Surrogate-model predictions

wurtzite AlN, Li on Al's site next to Sr on Al's site | ML-estimated HSE06 (remark: shallow levels aren't counted) | distance of the 0/-1 level below the conduction band 3.88 eV
rhombohedral LaAlO3, nearest-neighbor pair of Zn on the La site and W on the Al site | estimated HSE06 (remark: shallow levels aren't counted) | E_C − ε(+2/+1) 2.24 eV
bixbyite In2O3, Mo_In-Si_O pair | estimated HSE06 (remark: shallow levels aren't counted) | transition level above valence band (+3/+2) 1.35 eV
beta-Si3N4 (space group P63/m), P substituting for Si paired with substitutional Zr on the Si sublattice | estimated HSE06 | binding energy for E_F pinned at the conduction band's bottom -0.66 eV
C (space group Fd-3m), first-neighbour pair formed by the K-on-C substitution and one O atom in place of a host C atom | surrogate HSE06 | pair binding energy (K_C(+2) + O_C(+1) → K_C–O_C(+3)) 3.83 eV
zinc-blende ZnSe (space group F-43m), nearest-neighbor pair of a titanium atom occupying a zinc site and tellurium in place of one selenium atom | ML-HSE06 | E_B (neutral) 0.25 eV
bulk 2H-WS2, nearest-neighbour pair of Li at an interstitial site and the C_S substitutional defect | ML-estimated HSE06 (remark: shallow levels aren't counted) | E(0/-1) − E_VBM 0.47 eV
cubic Y2O3, one Lu atom in place of a host Y atom and the Cl_O substitutional defect side by side | ML-predicted HSE06 | binding energy (positive if they attract) (Cl_O(0) + Lu_Y(0) → Cl_O–Lu_Y(0)) 0.32 eV
InP (space group F-43m), +1 state of Au in interstitial configuration, zinc-blende | estimated r2SCAN | rate-limiting migration barrier 0.67 eV
β-Ga2O3, carbon interstitial paired with an iron interstitial | ML-HSE06 | equilibrium binding energy at mid-gap -0.22 eV
diamond cubic Si (space group Fd-3m), Bi on Si's site next to interstitial vanadium (V, which isn't a vacancy) | estimated HSE06 | pairing energy for Fermi level in the middle of the gap (energy cost of separating the pair) -0.15 eV
zinc-blende BAs, Mn_i interstitial beside La substituting for B | ML-HSE06 | binding energy (positive if they attract) (La_B(0) + Mn_i(0) → La_B–Mn_i(0)) 0.22 eV
MgO (space group Fm-3m), Te at a site normally held by O with F occupying one O site as its nearest neighbour | estimated HSE06 | stabilization energy of the pair in F_O(+1) + Te_O(0) + 2 e⁻ → F_O–Te_O(-1) 0.49 eV
rutile GeO2 (space group P42/mnm), Ca at a site normally held by Ge next to C occupying one O site | surrogate HSE06 (remark: shallow levels aren't counted) | ε(-1/-2) referenced to the valence band edge 3.17 eV
monoclinic HfO2, W on Hf's site next to interstitial Cu | surrogate HSE06 | binding energy (positive if they attract) (Fermi level at the host's own trapped hole's level) -1.19 eV
zinc-blende SiGe (space group F-43m), substitutional antimony on the silicon sublattice next to a F_i interstitial, an ordered alloy | ML-HSE06 | neutral complex dissociation energy 1.5 eV
α-Al2O3 (space group R-3c), 1NN complex of In occupying one Al site with Si at a site normally held by O | ML-predicted HSE06 | binding energy associated with In_Al(0) + Si_O(+2) → In_Al–Si_O(+2) 0.88 eV
HfZrO4 (space group Pc), nearest-neighbor pair of substitutional Cu on the Zr sublattice and a C atom occupying a Hf site, an ordered alloy | ML-HSE06 | energy released by the reaction C_Hf(-4) + Cu_Zr(-3) → C_Hf–Cu_Zr(-7) -0.8 eV
4H-SiC, first-neighbour pair formed by Sb substituting for Si and a single Cl atom replacing Si | ML-predicted HSE06 (remark: shallow levels aren't counted) | -1/-2 level relative to the VBM 3.09 eV
rhombohedral LiTaO3, Si_i^+2 | surrogate HSE06 | migration energy 1.64 eV
hexagonal La2O3, vacancy-mediated C_O (V_O partner) in charge state +2 | ML-predicted r2SCAN | migration barrier 1.05 eV
In0.5Ga0.5As, with In and Ga in alternate (001) planes (the real alloy is mostly random), La substituting for In as a nearest neighbour of substitutional B on the In site | estimated HSE06 | equilibrium binding energy at mid-gap 0.24 eV
m-ZrO2, nearest-neighbour pair of the Ca_Zr substitutional defect and the Te-on-O substitution | ML-HSE06 | binding energy of the +4 complex 2.77 eV
crystalline InGaZnO4, with Ga and Zn ordered in rows, nearest-neighbor pair of titanium in place of one indium atom and an Al_In substitution | ML-estimated HSE06 | pair binding energy at total charge +1 0.02 eV